# A fitted model's guesses for possibly hypothetical materials (not simulated directly)

We ran ML-r2SCAN on Sc$_3$SeS$_2$ (No. 194) and found that its interband ε2 (0.5 eV) is 65. We ran ML-r2SCAN on YPtIn5 (P4/mmm) and found that its formation energy with spin-orbit coupling is -0.5 eV/atom. When NiCu(AsO4)2 (P-1) (at 300 K) is calculated with ML-r2SCAN+U, the lattice thermal conductivity (c) is 9 W/(m K). We ran ML-r2SCAN on HfZr$_5$Ga$_3$ (No. 193) and found that its daylight through a 10 nm film is 22 %. When a BiOCl (001) [P4/nmm]/HfSiO$_4$ (101) [I4$_1$/amd] stack is calculated with ML-r2SCAN+rVV10 with HSE06 band edges, the conduction offset (film less substrate) is -5.3 eV. When VCrTe$_{14}$O$_{32}$ (No. 2) is calculated with ML-r2SCAN, the zero point energy is 63 meV/atom. When Lu$_5$Fe$_3$ (No. 193) is calculated with ML-r2SCAN, the lowest plasmon is 14 eV. We ran ML-r2SCAN on KBaGdWO$_6$ (No. 216) (calculated at 300 K) and found that its lattice thermal diffusivity is 1.1 mm²/s.